Machine-learning estimates, not calculations

Formula  Theory  Remark  Work of separation W_sep [J/m²]
BaF2(110)/CuAlS2(110)  estimated r²SCAN+rVV10  -  0.35
TaC(100)/Tc(10-11)  estimated r²SCAN+rVV10  -  3.95
P42/nmc HfO2(100) on Pca21 ZrO2(100)  estimated r²SCAN+rVV10  -  1.88
MgPd(110)/FePt(101)  estimated r²SCAN+rVV10  -  3.14
Fe(110) on Ta3N5(110) (pseudobrookite structure)  estimated r²SCAN+rVV10  this method failed its lab check  2.35
BaMg2P2(10-11)/cubic C(111)  estimated r²SCAN+rVV10  -  1.55
Zr(0001)/CaMg2As2(0001)  estimated r²SCAN+rVV10  this method failed a lab check: work of separation  1.5
VNi3(112)/Cd(10-10)  estimated r²SCAN+rVV10  -  2.77
MgS(100)/BaS(100)  estimated r²SCAN+rVV10  -  0.44
Cu3Al(001)/SiGe(110)  estimated r²SCAN+rVV10  this method failed a lab check: work of separation  2.24
CaAg(010)/BP(110)  estimated r²SCAN+rVV10  this method failed a lab check: work of separation  1.64
TiIr3(110)/RbF(100)  estimated r²SCAN+rVV10  this method failed a lab check: work of separation  0.63